Q: What does ML-HSE06 + spin-orbit coupling give for the In₀.₆₈₇₅Al₀.₁₂₅Ga₀.₁₈₇₅As₀.₅Sb₀.₅/Si₁₋ₓGeₓ (x = 0.9375) heterojunction, coherently strained to (110)-oriented GaSb (remark: this method failed a lab check)?
A: The electron barrier from the first layer into the second is -0.59 eV.

Task: estimate the ML-HSE06 + spin-orbit coupling result for the ZnO/AlₓGa₁₋ₓN (x = 0.25) heterojunction, coherently strained to (0001)-oriented AlN (remark: this method failed a lab check).
Answer: electron barrier from the first layer into the second 0.74 eV

Task: estimate the ML-HSE06 + spin-orbit coupling result for In0.0625Al0.9375As/ZnS on GaAs(001) (remark: this method failed a lab check).
Answer: electron barrier from the first layer into the second -0.11 eV

Task: estimate the ML-HSE06 + spin-orbit coupling result for the GaAs/Al₀.₁₂₅Ga₀.₈₇₅As₀.₅P₀.₅ heterojunction, coherently strained to (110)-oriented Ge (remark: this method failed a lab check).
Answer: electron barrier from the first layer into the second 0.23 eV

Q: What does ML-HSE06 + spin-orbit coupling give for the In₀.₆₂₅Al₀.₃₇₅As₀.₈₇₅Sb₀.₁₂₅/AlAs heterojunction, coherently strained to (001)-oriented InAs₀.₂₅P₀.₇₅ (remark: this method failed a lab check)?
A: The electron barrier from the first layer into the second is 0.30 eV.

Q: What does ML-HSE06 + spin-orbit coupling give for the In₀.₇₅Ga₀.₂₅As₀.₈₁₂₅P₀.₁₈₇₅/InₓGa₁₋ₓAs (x = 0.25) heterojunction, coherently strained to (001)-oriented GaAs₀.₈₇₅Sb₀.₁₂₅ (remark: this method failed a lab check)?
A: The electron barrier from the first layer into the second is 0.18 eV.

Task: estimate the ML-HSE06 + spin-orbit coupling result for the InₓAl₁₋ₓP (x = 0.3125)/CdS₁₋ₓTeₓ (x = 0.4375) heterojunction, coherently strained to (001)-oriented InP (remark: this method failed a lab check).
Answer: electron barrier from the first layer into the second -0.36 eV

Q: What does ML-HSE06 + spin-orbit coupling give for In0.25Ga0.75Sb/In0.3125Ga0.6875As0.1875Sb0.8125 on AlP0.0625Sb0.9375(001) (remark: this method failed a lab check)?
A: The electron barrier from the first layer into the second is -0.20 eV.

Task: estimate the ML-HSE06 + spin-orbit coupling result for AlAs0.375P0.375Sb0.25/In0.8125Al0.1875As on InP(001) (remark: this method failed a lab check).
Answer: electron barrier from the first layer into the second -0.42 eV

Task: estimate the ML-HSE06 + spin-orbit coupling result for the In₀.₆₂₅Ga₀.₃₇₅As₀.₆₈₇₅P₀.₃₁₂₅/InₓAl₁₋ₓAs (x = 0.8125) heterojunction, coherently strained to (001)-oriented InP (remark: this method failed a lab check).
Answer: electron barrier from the first layer into the second 0.02 eV

Task: estimate the ML-HSE06 + spin-orbit coupling result for the GaAs/InₓGa₁₋ₓAs (x = 0.75) heterojunction, coherently strained to (001)-oriented GaAs (remark: this method failed a lab check).
Answer: electron barrier from the first layer into the second -0.53 eV

Q: What does ML-HSE06 + spin-orbit coupling give for the InₓGa₁₋ₓSb (x = 0.25)/In₀.₄₃₇₅Al₀.₅₆₂₅As₀.₆₈₇₅Sb₀.₃₁₂₅ heterojunction, coherently strained to (001)-oriented GaAs (remark: this method failed a lab check)?
A: The electron barrier from the first layer into the second is 0.10 eV.